Estimates for ideal, clean interfaces

surrogate r²SCAN+rVV10 run on hexagonal V2AlC(0001) on cubic GaSb(111)B (remark: this method failed a lab check: work of separation) finished: W_sep = 3.43 J m-2
surrogate r²SCAN+rVV10 run on trigonal La2O3(0001) on rhombohedral KErS2(0001) finished: W_sep = 0.28 J m-2
surrogate r²SCAN+rVV10 run on P6/mmm TaB2(10-11) on Immm RbO(011) (remark: this method failed a lab check: work of separation) finished: W_sep = 0.49 J m-2
surrogate r²SCAN+rVV10 run on R-3c NdAlO3(0001) on P63/mmc InSe(0001) finished: W_sep = 0.36 J m-2
surrogate r²SCAN+rVV10 run on fcc Rh(110) on cubic Rb2Se(110) (remark: this method failed a lab check: work of separation) finished: W_sep = 1.17 J m-2
surrogate r²SCAN+rVV10 run on P42/mnm IrO2(100) on F-43m BN(110) (remark: this method failed a lab check: work of separation) finished: W_sep = 1.32 J m-2
surrogate r²SCAN+rVV10 run on P63/m Nb3S4(10-10) on Fm-3m Al(110) finished: W_sep = 1.59 J m-2
surrogate r²SCAN+rVV10 run on P63mc ZnO(11-20) on F-43m CuCl(100) finished: W_sep = 1.06 J m-2
surrogate r²SCAN+rVV10 run on fcc Pd(110) on tetragonal Cu2ZnGeSe4(001) (remark: this method failed a lab check: work of separation) finished: W_sep = 1.72 J m-2
surrogate r²SCAN+rVV10 run on P21/c MoO2(100) on R-3m Ba2PCl(0001) (remark: this method failed a lab check: work of separation) finished: W_sep = 0.91 J m-2
surrogate r²SCAN+rVV10 run on rock salt-type VN(110)–TiN(001) interface (remark: this method has passed no lab check, and failed one on pairs that react) finished: W_sep = 2.4 J m-2
surrogate r²SCAN+rVV10 run on cubic SrTiO3(110) on rhombohedral CuInO2(11-20) finished: W_sep = 1.4 J m-2